Estimates, from a fitted model

# ML-estimated band-gap energy [eV]; ML-estimated total thermal conductivity [W/m·K]; ML-estimated formation enthalpy [eV atom⁻¹]; ML-estimated tensile modulus [gigapascals]
BaCu2GeSe1.2S2.8: 2.35 0.81 -0.94 71
Ba0.96Cu0.04S: 3.24 2.33 -2.32 63
CsGdZn0.97Hg0.03Te3 (Cmcm, No. 63): 2.09 0.74 -1.25 30
Ce0.91Y0.09O1.95 (Fm-3m): 3.18 8.7 -3.81 220
Hf0.04Ca1.96CdP2: 1.89 2.21 -1.01 80
GaSeBr6.3Cl0.7: 2.63 0.63 -0.59 14
Li2SeZrO6: 4.15 3.56 -2.22 190
InHg4As0.7Br5.3: 2.23 0.322 -0.61 22
Zn0.9Cu0.1I2O6 (P21, No. 4): 2.91 1.42 -0.67 44
Bi4Li2Se7: 0.38 0.78 -0.56 52
K3Sc5GeTe7: 0.83 1.30 -1.35 52
Ca2O11Te2V2: 3.16 1.97 -2.29 72
Pr0.96La0.04Dy2IS4: 2.21 0.88 -2.23 74
Cs2As2PdSe6: 1.29 0.77 -0.60 19
Rb2PtBr0.3I5.7: 1.27 0.53 -0.90 16
Eu0.97Ag0.03Se: 2.17 2.49 -2.27 73
Cu2ZnSn0.56Si0.44S4: 1.94 2.16 -0.63 80
Al5AsCdSe7: 2.73 2.00 -0.98 56
AgCa2LaO4: 3.37 2.45 -2.81 120
Rb2Se4Te (C2/m, No. 12): 1.57 0.61 -0.68 25
AgGa3Te5: 1.19 1.42 -0.40 49
Mn0.78Zn0.22Ga2Se4: 2.50 2.32 -0.79 55
Zn0.5Hg0.5S (F-43m, No. 216): 1.64 1.63 -0.59 63
Ca2FeNbO6: 2.05 3.12 -2.90 210